Every entry in this file is a machine-learned estimate of what the listed functional would return, not a calculated or measured result. Some random noise has been added.

The surrogate r2SCAN+rVV10 functional places the interfacial work of separation for the Au(111)-on-SiC(110) (zinc blende structure) interface carrying 4.3e14 Ti atoms per square centimetre (remark: this method failed its lab check) at 2.9 J/m².
The entry for the Pd_Si substitutional defect adjacent to one Mo atom in an interstitial position in hafnon, HfSiO4 records the surrogate HSE06 neutral-pair binding energy (positive when the pair is more stable than its separate neutral parts) as about 8.4 eV.
The surrogate r2SCAN data give the relaxed adhesion energy (work per area to split the interface, minimized over which surface keeps the impurity) for an overlayer of Rh(001) on monazite-type LaPO4(010) with H at a dose of 4.6e14 cm^-2 at the buried interface (remark: not checked against measurements) as 0.4 J/m2.
Note on the nearest-neighbour configuration of interstitial vanadium and one As atom in place of a host S atom in MoS2 (P63/mmc): pair stabilization energy (energy saved by combining two neutral defects into a neutral complex) with surrogate HSE06 is 1.8 eV.
Estimated defect-pair binding energy for the Au interstitial and the Ru-on-Si substitution on neighbouring sites in SiGe (F-43m) (remark: all defects neutral) (surrogate HSE06): 2.1 eV.
When a defect pair in quartz-type GeO2 with the Bi-on-O substitution next to the Ti_Ge substitutional defect is treated with surrogate HSE06, the binding energy (drop in energy from two distant neutral defects to one neutral pair) is -0.76 eV.
Here the pair binding strength (energy by which the neutral pair lies below its separate neutral constituents) for Cu on the W sublattice in the first coordination shell of one P atom in place of a host Se atom in WSe2 (P63/mmc) is given by surrogate HSE06 as 0.3 eV.
